Estimates, from a fitted model

ML-estimated Debye temperature [K]
Sr2InIrO6: 368
Ce3Ge4P4 [Immm, orthorhombic]: 324
Mn5Al4: 536
Sm25Co49P33: 411
P0.26Hf0.74: 249
Fe0.05Co0.95Te6: 176
Na9Tm3Tl2As2Se13: 198
Nd2Zn2GeO7 [P-42_1m, tetragonal]: 416
EuCo2Sn2: 227
CsCd2As2: 184
Na4Li2Be2O5: 568
CaAg4P2: 222
YFe2Si: 400
Mn2.9Sn1.1: 285
K0.9215H0.0285Ni1.86Se2: 207
YOs4Sb12 [Im-3, cubic]: 273
V2Ge0.7P0.3C [P6_3/mmc, hexagonal]: 582
BaGa9Fe2MoRu7: 328
LaAl13 [Fm-3c, cubic]: 446
Ti2GaPt [Pm-3m, cubic]: 296
TaInRu2: 368
Lu0.66Sc0.34MnSi: 368
LiYGe2N4: 538
EuAgPt4: 237
CePd2Sn: 197
TeAsS: 181
SrRu4Ge12: 351
Ge3Pd13: 263
TiGa6Sn6: 249
EuO2Ru3: 328
La4Tb3: 149
Ni0.74Co0.26: 468